Neural-network predictions for possibly hypothetical materials (not calculations)

Ca2NdPtO6 [Fm-3m] was studied in ML-r2SCAN, where its imaginary part of the dielectric constant due to interband transitions at 0.75 eV equals 1.49.
La7TbSm7ErAg16 [#123] was studied in ML-r2SCAN, where its imaginary part of the dielectric constant due to interband transitions at 0.75 eV equals 33.8.
Within ML-r2SCAN, Ba<sub>4</sub>YAg<sub>5</sub> [P4/mmm, no. 123] is found to have an imaginary part of the dielectric constant due to interband transitions at 0.75 eV of 19.9.
YPd<sub>2</sub>GeSi [I4mm, no. 107] was studied in ML-r2SCAN, where its imaginary part of the dielectric constant due to interband transitions at 0.75 eV equals 32.5.
MgRh2SrGa2 [P-3m1] was studied in ML-r2SCAN, where its imaginary part of the dielectric constant due to interband transitions at 0.75 eV equals 34.0.
Hf8Zn4Pb2O5 [I4/mmm] was studied in ML-r2SCAN, where its imaginary part of the dielectric constant due to interband transitions at 0.75 eV equals 29.1.
Within ML-r2SCAN, HfZnAl<sub>2</sub> [Cmcm, no. 63] is found to have an imaginary part of the dielectric constant due to interband transitions at 0.75 eV of 33.6.
Within ML-r2SCAN, Mg<sub>2</sub>Mn<sub>9</sub>Ir<sub>3</sub>Ru<sub>2</sub> [I4mm, no. 107] is found to have an imaginary part of the dielectric constant due to interband transitions at 0.75 eV of 39.0.
TiCr<sub>2</sub>Si [Cmcm, no. 63] was studied in ML-r2SCAN, where its imaginary part of the dielectric constant due to interband transitions at 0.75 eV equals 35.8.
Y<sub>4</sub>Ga<sub>4</sub>FeCo<sub>3</sub> [Imma, no. 74] was studied in ML-r2SCAN, where its imaginary part of the dielectric constant due to interband transitions at 0.75 eV equals 38.8.
CaIr<sub>3</sub>B<sub>2</sub> [P6/mmm, no. 191] was studied in ML-r2SCAN, where its imaginary part of the dielectric constant due to interband transitions at 0.75 eV equals 17.4.
Pd<sub>12</sub>Ge<sub>3</sub>Sb [P4/mmm, no. 123] was studied in ML-r2SCAN, where its imaginary part of the dielectric constant due to interband transitions at 0.75 eV equals 29.8.
Within ML-r2SCAN, GaHfRuIr [P-1, no. 2] is found to have an imaginary part of the dielectric constant due to interband transitions at 0.75 eV of 19.9.
Within ML-r2SCAN, Rh<sub>4</sub>CrGa<sub>5</sub> [P4/mmm, no. 123] is found to have an imaginary part of the dielectric constant due to interband transitions at 0.75 eV of 35.3.
Within ML-r²SCAN+rVV10, YZrTe<sub>4</sub> [P2/m, no. 10] is found to have an imaginary part of the dielectric constant due to interband transitions at 0.75 eV of 9.3.
Zr<sub>6</sub>MnIr<sub>5</sub> [Cmmm, no. 65] was studied in ML-r2SCAN, where its imaginary part of the dielectric constant due to interband transitions at 0.75 eV equals 48.3.
Ca2LaMn2Re6B4 [Pmma] was studied in ML-r2SCAN, where its imaginary part of the dielectric constant due to interband transitions at 0.75 eV equals 36.4.
Pd5ZnP [I-43d] was studied in ML-r2SCAN, where its imaginary part of the dielectric constant due to interband transitions at 0.75 eV equals 33.8.
Within ML-r2SCAN, Mg<sub>2</sub>AlGe [P2<sub>1</sub>/m, no. 11] is found to have an imaginary part of the dielectric constant due to interband transitions at 0.75 eV of 18.9.
Within ML-r2SCAN, Mn<sub>2</sub>Fe<sub>3</sub>W<sub>2</sub> [C2/m, no. 12] is found to have an imaginary part of the dielectric constant due to interband transitions at 0.75 eV of 58.
Ni8Si [I4/mmm] was studied in ML-r2SCAN, where its imaginary part of the dielectric constant due to interband transitions at 0.75 eV equals 56.
Within ML-r2SCAN, YAg<sub>7</sub>C<sub>5</sub> [Imm2, no. 44] is found to have an imaginary part of the dielectric constant due to interband transitions at 0.75 eV of 29.1.
Within ML-r2SCAN, ordered ZrGa<sub>0.5</sub>Al<sub>2.5</sub> [Pbam, no. 55] is found to have an imaginary part of the dielectric constant due to interband transitions at 0.75 eV of 34.9.
La<sub>2</sub>Rh<sub>4</sub>Ge<sub>3</sub>N [P-4m2, no. 115] was studied in ML-r2SCAN, where its imaginary part of the dielectric constant due to interband transitions at 0.75 eV equals 43.7.
Ti<sub>11</sub>Co<sub>2</sub>Ge<sub>2</sub>Se<sub>10</sub> [P4/nmm, no. 129] was studied in ML-r2SCAN, where its imaginary part of the dielectric constant due to interband transitions at 0.75 eV equals 24.5.
TiIrAu [Imm2, no. 44] was studied in ML-r2SCAN, where its imaginary part of the dielectric constant due to interband transitions at 0.75 eV equals 25.0.
Within ML-r2SCAN, La2Zr4Sn3Ge [P-4m2] is found to have an imaginary part of the dielectric constant due to interband transitions at 0.75 eV of 31.0.
Within ML-r2SCAN, La<sub>2</sub>Ru<sub>4</sub>Ge<sub>3</sub>As [P-4m2, no. 115] is found to have an imaginary part of the dielectric constant due to interband transitions at 0.75 eV of 26.3.
Zr5ZnIn [P4/mmm] was studied in ML-r2SCAN, where its imaginary part of the dielectric constant due to interband transitions at 0.75 eV equals 54.
Rh5Fe2In2 [P-1] was studied in ML-r2SCAN, where its imaginary part of the dielectric constant due to interband transitions at 0.75 eV equals 54.
Ca<sub>2</sub>Np<sub>2</sub>Cu<sub>5</sub>Se<sub>13</sub> [Pm, no. 6] was studied in ML-r2SCAN, where its imaginary part of the dielectric constant due to interband transitions at 0.75 eV equals 12.0.
ZrScTiNi<sub>12</sub>Pt [P4/mmm, no. 123] was studied in ML-r2SCAN, where its imaginary part of the dielectric constant due to interband transitions at 0.75 eV equals 44.4.